Estimates, from a fitted model

For each compound: ML-estimated direct band-gap energy [electronvolts]; ML-estimated band gap energy [electron volts]; ML-estimated thermal conductivity k [W/m·K]; ML-estimated melting temperature T_m [K]
YWN$_{3}$, 2.52, 2.0, 7.4, 1886
AgIn0.96Sn0.04O2, 2.94, 2.9, 4.8, 1587
MgGa$_{2}$AsO$_{2}$, 2.49, 2.2, 5.7, 1577
Rb$_{4}$Sc$_{6}$Ag$_{9}$IO$_{18}$, 3.19, 2.8, 1.2, 1372
RbSb$_{3}$Te$_{5}$, 0.53, 0.51, 0.66, 799
SiGeTe$_{3}$ (P$\bar{3}$1m), 0.80, 0.71, 2.9, 782
CaYbCuO$_{3}$ (Pnma), 2.51, 3.1, 3.3, 1933
PdSe2F6, 2.99, 2.4, 1.8, 523
Ba$_{6}$Sr$_{5}$In$_{6}$Te$_{20}$, 1.52, 1.5, 0.51, 1207
PIrN2, 2.08, 2.0, 46, 1543
Te$_{0.5}$GeS$_{0.5}$, 1.04, 0.9, 1.0, 835
Sn$_{0.78}$In$_{0.22}$S, 1.48, 1.3, 0.9, 1040
Si2Ba3Ag2Se8, 2.56, 2.5, 0.50, 1312
LaSeI, 2.92, 2.9, 1.0, 1495
NbAg$_{3}$S$_{4}$, 2.91, 2.4, 1.1, 1146
Sn2SeS, 1.13, 1.0, 1.2, 1072
MnO$_{4}$Pd$_{0.6}$Ru$_{0.4}$, 0.66, 0.54, 7.3, 1403
LiBi$_{2}$I$_{7}$, 1.92, 1.7, 0.40, 662
Cs$_{2}$AgBiBr$_{2.8}$I$_{3.2}$, 2.20, 2.1, 0.30, 803
ZnZrN2, 3.36, 2.5, 7.4, 1996
Sn0.8Ge0.2S (Pnma), 1.34, 1.3, 1.0, 964
Sn$_{0.96}$Ge$_{0.04}$S, 1.29, 1.1, 1.2, 1028
ClSn, 2.15, 1.9, 4.8, 490
Rb$_{2}$GeAs$_{2}$, 1.64, 1.3, 1.2, 922